Estimates, from a fitted model

For each compound: ML-estimated bandgap [eV]; ML-estimated electronic dielectric constant; ML-estimated Debye temperature θ_D [kelvins]; ML-estimated formation enthalpy [eV/atom]
Na4CdSi2S6, 3.27 4.09 268 -1.1
Cd0.67Zn0.33S, 2.71 5.1 249 -0.9
CaPdBBiO6, 1.71 5.4 371 -1.9
AlCoCe3S7 (P63, hexagonal), 1.77 5.8 281 -1.9
ZnInCsS3, 3.26 4.28 201 -1.1
K0.9Na0.1SnAuO3, 2.56 4.04 241 -1.4
Re2BaH2S9 (P-1, triclinic), 1.85 5.8 192 -0.61
Pb3Se4C4H4Br4 (Pbcn, orthorhombic), 2.54 5.3 143 -0.17
Cs2Si3(BiS5)2, 2.13 5.7 193 -0.9
DyB3Cd4O10, 3.72 3.38 371 -2.3
Cd2La6Se11, 1.84 7.8 223 -1.9
Hg3C2I2N4, 2.90 4.86 124 0.26
GaN0.8Sb0.2, 1.09 7.4 459 -0.42
K0.97Na0.03I, 5.97 2.68 130 -1.7
Ge0.1Te0.2Pb0.9Se0.8, 0.25 24.6 174 -0.45
Rb2AgBiCl1.86I4.14 (Fm-3m, cubic), 2.02 5.1 129 -1.1